# ML estimates for known or invented materials

[ML-r²SCAN+rVV10] rhombohedral CaCN2(01-12)/tetragonal WO3(001) (remark: this method failed a lab check): work of separation = 0.50 J m⁻²
[ML-r²SCAN+rVV10] grossite CaAl4O7(110)/tetragonal BaTiO3(110) (remark: this method failed a lab check): work of separation = 1.99 J m⁻²
[ML-r²SCAN+rVV10] P63/mmc Ti2AlN(0001) on R-3m CsICl2(01-12), fit 2 (remark: this method failed a lab check): work of separation = 2.81 J m⁻²
[ML-r²SCAN+rVV10] face-centered cubic Au(100)/cubic CeO2(111) (remark: this method failed a lab check): work of separation = 0.88 J m⁻²
[ML-r²SCAN+rVV10] P-62m Pt2Ge(10-11) on Pnma Sn2S3(001) (remark: this method failed a lab check): work of separation = 0.97 J m⁻²
[ML-r²SCAN+rVV10] hexagonal CdS(11-20)/body-centered cubic Mo(111) (remark: this method failed a lab check): work of separation = 2.31 J m⁻²
[ML-r²SCAN+rVV10] orthorhombic Ag3Sn(100)/monoclinic ZnAs2(100) (remark: this method failed a lab check): work of separation = 0.82 J m⁻²
[ML-r²SCAN+rVV10] cubic SrF2(110)/cubic MgTe2(100) (remark: this method failed a lab check): work of separation = 0.41 J m⁻²
[ML-r²SCAN+rVV10] cubic CsPbBr3(110)/cubic SrF2(110) (remark: this method failed a lab check): work of separation = 0.38 J m⁻²
[ML-r²SCAN+rVV10] tetragonal ThOS(001)/trigonal SnS2(0001) (remark: this method failed a lab check): work of separation = 0.29 J m⁻²
[ML-r²SCAN+rVV10] tetragonal MgF2(100)/orthorhombic ThSe2(101) (remark: this method failed a lab check): work of separation = 0.55 J m⁻²
[ML-r²SCAN+rVV10] Cmce Ba2PdF6(100) on R-3m MgCN2(01-12) (remark: this method failed a lab check): work of separation = 0.77 J m⁻²
[ML-r²SCAN+rVV10] tetragonal SrGa4(103)/α-GaF3(0001) (remark: this method failed a lab check): work of separation = 1.57 J m⁻²
[ML-r²SCAN+rVV10] trigonal Ta2C(0001)/tetragonal SnO2(110) (remark: this method failed a lab check): work of separation = 3.51 J m⁻²
[ML-r²SCAN+rVV10] trigonal BeF2(10-11)/hexagonal MoTe2(0001) (remark: this method failed a lab check): work of separation = 0.21 J m⁻²
[ML-r²SCAN+rVV10] rhombohedral CaCN2(01-12)/rhombohedral CuAlO2(11-20) (remark: this method failed a lab check): work of separation = 1.00 J m⁻²
[ML-r²SCAN+rVV10] monoclinic MoO2(010)/cubic BAs(111)B, fit 2 (remark: this method failed a lab check): work of separation = 1.68 J m⁻²
[ML-r²SCAN+rVV10] tetragonal BaO2(001)/tetragonal Mo2N(100) (remark: this method failed a lab check): work of separation = 3.25 J m⁻²
[ML-r²SCAN+rVV10] monoclinic Nb2Se3(10-1)/fcc Cu(100) (remark: this method failed a lab check): work of separation = 1.21 J m⁻²
[ML-r²SCAN+rVV10] cubic In2O3(100)/cubic RuSe2(100) (remark: this method failed a lab check): work of separation = 1.31 J m⁻²
[ML-r²SCAN+rVV10] cubic TiNiSn(100)/cubic CdTe(110) (remark: this method failed a lab check): work of separation = 1.61 J m⁻²
[ML-r²SCAN+rVV10] orthorhombic NiSi(001)/cubic BeS(110) (remark: this method failed a lab check): work of separation = 0.81 J m⁻²
[ML-r²SCAN+rVV10] P21/m MoTe2(001) on P2/c LuTaO4(11-1) (remark: this method failed a lab check): work of separation = 0.40 J m⁻²
[ML-r²SCAN+rVV10] CuAu-I-type MnPt(101)/rhombohedral InSe(0001) (remark: this method failed a lab check): work of separation = 0.74 J m⁻²
[ML-r²SCAN+rVV10] Fm-3m Li2O(111) on Cmc21 Gd3GaO6(110) (remark: this method failed a lab check): work of separation = 1.04 J m⁻²
[ML-r²SCAN+rVV10] hexagonal V2AlC(0001)/CsCl-type HoMg(110) (remark: this method failed a lab check): work of separation = 3.25 J m⁻²
[ML-r²SCAN+rVV10] B1 NdTe(100)/fcc Ni(111) (remark: this method failed a lab check): work of separation = 2.10 J m⁻²
[ML-r²SCAN+rVV10] hexagonal Li3P(0001)/rhombohedral RbDyO2(10-11), fit 3 (remark: this method failed a lab check): work of separation = 0.87 J m⁻²
[ML-r²SCAN+rVV10] Fm-3m GeTe(100) on Pa-3 CuS2(100) (remark: this method failed a lab check): work of separation = 0.59 J m⁻²
[ML-r²SCAN+rVV10] Cmcm Hf3AlN(001) on Fd-3m MgAl2O4(110) (remark: this method failed a lab check): work of separation = 1.97 J m⁻²
[ML-r²SCAN+rVV10] hexagonal InN(10-10)/cubic CdTe(100) (remark: this method failed a lab check): work of separation = 1.15 J m⁻²
[ML-r²SCAN+rVV10] Pm-3m TbHg(100) on Cmcm Ta3N5(001) (remark: this method failed a lab check): work of separation = 3.65 J m⁻²